Output of a DFT surrogate (not simulated directly).

Within ML-r²SCAN, amorphous B74Ga26 oxide (remark: a learned potential made the glass) is found to have a static dielectric constant ε_0 of 5.09.
Within ML-r²SCAN, amorphous B43P26H25Mo6 at 2.634 g/cm³ (remark: a learned potential made the glass) is found to have a static dielectric constant ε_0 of 16.2.
Within ML-r²SCAN, glassy Si26Ge28S24Se22 (remark: a learned potential made the glass) is found to have a static dielectric constant ε_0 of 10.7.
Within ML-r²SCAN, glassy 42.8SnO2-15.6In2O3-22WO3-19.7MgO (mol%) (remark: a learned potential made the glass) is found to have a static dielectric constant ε_0 of 14.7.
amorphous Zr43Te50Se7 was studied in ML-r²SCAN (remark: a learned potential made the glass), where its static dielectric constant ε_0 equals 20.3.
Within ML-r²SCAN, glassy 60.1GeO2-22.7Bi2O3-17.2ZrO2 (mol%) (remark: a learned potential made the glass) is found to have a static dielectric constant ε_0 of 15.7.
glassy 77.2TiO2-8.7Bi2O3-14.1WO3 (mol%) was studied in ML-r²SCAN (remark: a learned potential made the glass), where its static dielectric constant ε_0 equals 28.8.
glassy P16Ga9Se75 was studied in ML-r²SCAN (remark: a learned potential made the glass), where its static dielectric constant ε_0 equals 10.9.
Within ML-r²SCAN, glassy Si0.73Ti0.27O0.255N1.163 (remark: a learned potential made the glass) is found to have a static dielectric constant ε_0 of 12.2.
glassy 56.2Al2O3-43.8BaO (mol%) was studied in ML-r²SCAN (remark: a learned potential made the glass), where its static dielectric constant ε_0 equals 10.2.
Within ML-r²SCAN, amorphous Si87B13 oxynitride with 76% N (remark: a learned potential made the glass) is found to have a static dielectric constant ε_0 of 7.22.
amorphous Ge73Se27 was studied in ML-r²SCAN (remark: a learned potential made the glass), where its static dielectric constant ε_0 equals 22.2.
Within ML-r²SCAN, glassy 69.3PbO-30.7La2O3 (mol%) (remark: a learned potential made the glass) is found to have a static dielectric constant ε_0 of 20.5.
Within ML-r²SCAN, glassy 78ZnO-13SnO2-9WO3 (mol%) (remark: a learned potential made the glass) is found to have a static dielectric constant ε_0 of 14.7.
Within ML-r²SCAN, glassy Ge28O10Te62 (remark: a learned potential made the glass) is found to have a static dielectric constant ε_0 of 25.1.
Within ML-r²SCAN, amorphous Ta74Ti17Bi5W4 oxide (remark: a learned potential made the glass) is found to have a static dielectric constant ε_0 of 20.7.
glassy 77.3SnO2-22.7Ta2O5 (mol%) was studied in ML-r²SCAN (remark: a learned potential made the glass), where its static dielectric constant ε_0 equals 15.8.
glassy Ge37As25S38 was studied in ML-r²SCAN (remark: a learned potential made the glass), where its static dielectric constant ε_0 equals 14.9.
amorphous In75La21Zr4 oxide was studied in ML-r²SCAN (remark: a learned potential made the glass), where its static dielectric constant ε_0 equals 18.4.
Within ML-r²SCAN, glassy 64.8In2O3-20.4Ga2O3-14.8ZrO2 (mol%) (remark: a learned potential made the glass) is found to have a static dielectric constant ε_0 of 16.0.
Within ML-r²SCAN, glassy 28.1Ga2O3-40ZnO-20In2O3-11.9HfO2 (mol%) (remark: a learned potential made the glass) is found to have a static dielectric constant ε_0 of 14.1.
Within ML-r²SCAN, glassy 56B2O3-35Bi2O3-9La2O3 (mol%) (remark: a learned potential made the glass) is found to have a static dielectric constant ε_0 of 14.5.
glassy 49.6Ta2O5-27.4Al2O3-23TeO2 (mol%) was studied in ML-r²SCAN (remark: a learned potential made the glass), where its static dielectric constant ε_0 equals 14.0.
glassy 79Li2O-21Nb2O5 (mol%) was studied in ML-r²SCAN (remark: a learned potential made the glass), where its static dielectric constant ε_0 equals 12.7.
amorphous Zr75Al25 oxide was studied in ML-r²SCAN (remark: a learned potential made the glass), where its static dielectric constant ε_0 equals 20.3.
Within ML-r²SCAN, amorphous Ge63Mo25Fe8Bi4 oxide (remark: a learned potential made the glass) is found to have a static dielectric constant ε_0 of 7.6.
glassy Ca27Sb6Te56Se11 was studied in ML-r²SCAN (remark: a learned potential made the glass), where its static dielectric constant ε_0 equals 23.6.
Within ML-r²SCAN, amorphous Zn64Ge20Sn16 oxide (remark: a learned potential made the glass) is found to have a static dielectric constant ε_0 of 12.5.
Within ML-r²SCAN, amorphous Sn79Sr21 oxide (remark: a learned potential made the glass) is found to have a static dielectric constant ε_0 of 14.0.
Within ML-r²SCAN, glassy Al19As9Se72 (remark: a learned potential made the glass) is found to have a static dielectric constant ε_0 of 9.4.
Within ML-r²SCAN, glassy Zr0.66Hf0.34O0.615N0.923 (remark: a learned potential made the glass) is found to have a static dielectric constant ε_0 of 29.0.
Within ML-r²SCAN, glassy Al0.53Si0.47O0.534N0.801 (remark: a learned potential made the glass) is found to have a static dielectric constant ε_0 of 8.8.